Estimated by a model fitted to DFT

## polar orthorhombic HfO2, interstitial vanadium diffusion, singly positive
surrogate r²SCAN results
migration barrier: 2.26 eV